Estimates, from a fitted model

For each compound: ML-estimated ΔH_f [eV/atom]; ML-estimated Debye temperature θ_D [K]; ML-estimated volume per atom [Å³]; ML-estimated shear modulus [gigapascals]; ML-estimated bulk modulus [gigapascals]
MnCl<sub>3</sub>: -1.28, 209, 23.1, 9.8, 15
Rb<sub>3</sub>La<sub>2</sub>Al<sub>5</sub>O<sub>12</sub>: -3.25, 425, 14.99, 46.5, 90
AlCl₄: -1.58, 167, 27.8, 4.62, 9
iridium(III) iodide: -0.22, 127, 32.2, 13.0, 23
Si<sub>3</sub>Co<sub>5</sub>O<sub>11</sub>: -2.15, 561, 10.51, 63, 150
triclinic Sn<sub>3</sub>Pt<sub>7</sub> (P-1, No. 2): -0.47, 230, 16.82, 56, 190
Ce<sub>85</sub>Te<sub>15</sub>: -0.51, 153, 33.0, 18.2, 27
TeH8O8 (C2/c): -0.99, 345, 9.00, 13.7, 24
BaFe6Ge6: -0.23, 387, 15.33, 66, 120
O<sub>5</sub>Si<sub>3</sub>: -2.95, 488, 14.38, 31.6, 42
EuBr<sub>3</sub>: -2.03, 149, 30.1, 11.0, 24
cubic LaCo<sub>2</sub> (Fd-3m, No. 227): -0.11, 214, 16.84, 27.1, 100
V3H5Pd6SeO19: -1.29, 293, 12.06, 22.4, 52
Er<sub>3</sub>Al<sub>11</sub>: -0.37, 383, 19.03, 46.4, 80
Ho3Rh5: -0.76, 267, 17.67, 51, 150
BaNi: -0.05, 152, 28.6, 11.7, 29